Machine-learning estimates for real and hypothetical materials.

crystal, space group, theory, G [GPa]
Ba2CeAg2S5, "C2/m, no. 12", ML-r²SCAN+rVV10, 24.7
LaZn3Si, "I4mm, no. 107", ML-r²SCAN, 59
IrPBi, "P21/c, no. 14", ML-r²SCAN, 90
BaNiC2, "P4/nmm, no. 129", ML-r²SCAN+rVV10, 31.5